Compound & Space group & Theory & Resistivity ρ at 300 K [uOhm cm] \\
\hline
GeAcTe$_{3}$ & R3m, no. 160 & ML-PBEsol with spin–orbit coupling & 68 \\
Sr$_{4}$Si$_{3}$As$_{6}$Ir$_{3}$Rh & Fmm2, no. 42 & ML-PBEsol with spin–orbit coupling & 86 \\
SrNiGe & Pnma, no. 62 & ML-DFT-r2SCAN & 71 \\
Y$_{3}$Rh$_{2}$Ge & Immm, no. 71 & ML-DFT-r2SCAN & 35.1 \\
Sr$_{3}$NiN$_{3}$ & P6$_{3}$/m, no. 176 & ML-DFT-PBEsol & 128 \\
MgTi2N3 & Pmmm & ML-DFT-PBEsol & 29.5 \\
AcGaN & R$\bar{3}$m, no. 166 & ML-DFT-r2SCAN & 62 \\
Mn$_{2}$RuGe & P4/mmm, no. 123 & ML-DFT-r2SCAN & 33.6 \\